Q: What does ML-r2SCAN+rVV10 give for KGe2H9 (space group Fm-3m)?
A: The elastic shear modulus is 6.8 GPa.

Q: What does ML-r2SCAN+rVV10 give for In₀.₅₂Sn₀.₄₃Hf₀.₀₅O₁.₇₄ glass (remark: a learned potential made the glass)?
A: The mass density ρm is 6.90 g/cm³.

Task: estimate the ML-hybrid DFT (HSE06) result for BaCo₂GeO₆ (space group Cmcm, #63).
Answer: estimated Eg 4.50 eV

Task: estimate the ML-DFT (r2SCAN) result for an isolated Sb solute atom in Te (space group Fm3̄m, #225).
Answer: ΔH_sol (elemental solute reference) -0.28 eV